ML-r2SCAN+rVV10 predicts that Sn(100) on N-ended Ti3AlN(001) (antiperovskite structure) (remark: this method failed a lab check) has a work of separation of 1.58 J/m². ML-r2SCAN+rVV10 gives In(101) on calcium hexaboride-structured YB6(111) (remark: this method failed a lab check) a work of separation of 0.95 J/m². ML-r2SCAN+rVV10 predicts that Cu(111) on ruthenium diboride-structured OsB2(110) (remark: this method failed a lab check) has a work of separation of 3.49 J/m². ML-r2SCAN+rVV10 predicts that Zn(0001) on Mo-terminated A15-structured Mo3Si(110) (remark: this method failed a lab check) has a work of separation of 3.24 J/m². ML-r2SCAN+rVV10 gives TiN(001) on KCl(110) (rock salt structure) (remark: this method failed a lab check) a work of separation of 0.36 J/m². ML-r2SCAN+rVV10 predicts that Al(001) on CaZrO3(001) (orthorhombic perovskite structure) (remark: this method failed a lab check) has a work of separation of 1.32 J/m². ML-r2SCAN+rVV10 gives Re(0001) on YAlO3(100) (orthorhombic perovskite structure) (remark: this method failed a lab check) a work of separation of 1.56 J/m². ML-r2SCAN+rVV10 gives CuPd(110) on Li2SiO3(100) (lithium metasilicate structure) (remark: this method failed a lab check) a work of separation of 0.63 J/m². ML-r2SCAN+rVV10 predicts that Ta(110) on wolframite-structured InTaO4(010) (remark: this method failed a lab check) has a work of separation of 2.76 J/m². ML-r2SCAN+rVV10 gives Mg(0001) on rock salt-structured LiCl(001) (remark: this method failed a lab check) a work of separation of 0.19 J/m². ML-r2SCAN+rVV10 predicts that Sb(0001) on molybdenum disilicide-structured MoSi2(001) (remark: this method failed a lab check) has a work of separation of 0.98 J/m². ML-r2SCAN+rVV10 predicts that NiAl(110) on lithium niobate-structured LiNbO3(11−20) (remark: this method failed a lab check) has a work of separation of 1.09 J/m². ML-r2SCAN+rVV10 gives Sb(0001) on scheelite-structured SrMoO4(112) (remark: this method failed a lab check) a work of separation of 0.33 J/m². ML-r2SCAN+rVV10 predicts that Ir(111) on B-ended MgB2(0001) (aluminium diboride structure) (remark: this method failed a lab check) has a work of separation of 5.02 J/m². ML-r2SCAN+rVV10 gives TiAl(101) on TiSi2(111) (C49 type) (remark: this method failed a lab check) a work of separation of 3.16 J/m². ML-r2SCAN+rVV10 predicts that Pd(111) on Ta-terminated 211 MAX-structured Ta2AlC(0001) (remark: this method failed a lab check) has a work of separation of 5.67 J/m². ML-r2SCAN+rVV10 predicts that W(110) on CaWO4(001) (scheelite structure) (remark: this method failed a lab check) has a work of separation of 1.45 J/m². ML-r2SCAN+rVV10 predicts that Ni(111) on AlN(10−10) (wurtzite structure) (remark: this method failed a lab check) has a work of separation of 2.57 J/m². ML-r2SCAN+rVV10 predicts that Y(0001) on Li-terminated γ-LiAlO2-structured LiAlO2(101) (remark: this method failed a lab check) has a work of separation of 1.31 J/m². ML-r2SCAN+rVV10 predicts that Pb(111) on wolframite-structured InTaO4(010) (remark: this method failed a lab check) has a work of separation of 0.68 J/m². ML-r2SCAN+rVV10 gives AgMg(110) on olivine-structured BeAl2O4(100) (remark: this method failed a lab check) a work of separation of 1.68 J/m². ML-r2SCAN+rVV10 gives Al3Sc(111) on fluorite-structured NiSi2(111) (remark: this method failed a lab check) a work of separation of 2.20 J/m². ML-r2SCAN+rVV10 predicts that Ag(001) on berlinite-structured GaPO4(01−12) (remark: this method failed a lab check) has a work of separation of 0.72 J/m². ML-r2SCAN+rVV10 predicts that Mo(110) on VSi2(11−21) (C40 structure) (remark: this method failed a lab check) has a work of separation of 4.57 J/m². ML-r2SCAN+rVV10 gives Ba(110) on fluorite-structured PbF2(110) (remark: this method failed a lab check) a work of separation of 1.78 J/m². ML-r2SCAN+rVV10 gives Zr(0001) on X2 oxyorthosilicate-structured Y2SiO5(−111) (remark: this method failed a lab check) a work of separation of 1.75 J/m². ML-r2SCAN+rVV10 gives NiAl(110) on Mg-terminated cubic perovskite-structured KMgF3(001) (remark: this method failed a lab check) a work of separation of 0.51 J/m². ML-r2SCAN+rVV10 gives Na(110) on MoB2(10−14) (rhombohedral MoB2 structure) (remark: this method failed a lab check) a work of separation of 1.60 J/m². ML-r2SCAN+rVV10 predicts that CuAu(101) on molybdenum disilicide-structured MoSi2(110) (remark: this method failed a lab check) has a work of separation of 2.74 J/m². ML-r2SCAN+rVV10 predicts that Ni(111) on ζ-Fe2N-structured Mo2C(101) (remark: this method failed a lab check) has a work of separation of 4.09 J/m². ML-r2SCAN+rVV10 gives Ni(111) on rhenium diboride-structured ReB2(10−10) (remark: this method failed a lab check) a work of separation of 4.88 J/m². ML-r2SCAN+rVV10 gives Ba(110) on litharge-structured PbO(001) (remark: this method failed a lab check) a work of separation of 0.46 J/m².